Surrogate-model predictions

ML-r2SCAN+rVV10 run on KF(100) [Fm-3m] with an Er(0001) [P63/mmc] overlayer (remark: this method failed a lab check: work of separation) finished: work of separation per unit area = 0.4 J/m²